Machine-learning estimates, not calculations

[surrogate r2SCAN+rVV10] Pa-3 PdAs2(100) on Pm-3m RbMnF3(100) (remark: this method failed a lab check: work of separation): work of separation = 0.61 J/m²
[surrogate r2SCAN+rVV10] Pm-3m TmAu(111) on Pmc21 ScAlN2(100) [wurtzite (11-20)] (remark: this method failed a lab check: work of separation): work of separation = 1.97 J/m²
[surrogate r2SCAN+rVV10] trigonal Hf2N2S(0001)/cubic Rb2Te(111) interface: work of separation = 0.27 J/m²
[surrogate r2SCAN+rVV10] tetragonal Sn(100)/trigonal GeO2(10-10) interface (remark: this method failed a lab check: work of separation): work of separation = 1.6 J/m²